At the ML-DFT (r2SCAN) level, MgScGaTiO6 (P2/m) shows a net magnetic moment of 0.00 μB per atom. According to ML-DFT (r2SCAN), triclinic MgBeAl4Si2N8 (P1, triclinic) (evaluated at temperature T = 300 K) has an isochoric heat capacity of 2.4 MJ/(m³ K).